Q: What does ML-r2SCAN give for In3Pt5 (space group Cmmm, orthorhombic)?
A: The cohesive energy with spin-orbit coupling is 4.52 eV/atom.

Task: estimate the ML-r2SCAN result for ZnPdNiHf (space group F-43m, cubic).
Answer: cohesive energy with spin-orbit coupling 4.55 eV/atom

Task: estimate the ML-r2SCAN result for Ti2CoIr2PdIn2 (space group P-4m2).
Answer: cohesive energy with spin-orbit coupling 4.99 eV/atom

Task: estimate the ML-r2SCAN+rVV10 result for CuTe3 (space group R-3m, rhombohedral).
Answer: cohesive energy with spin-orbit coupling 2.67 eV/atom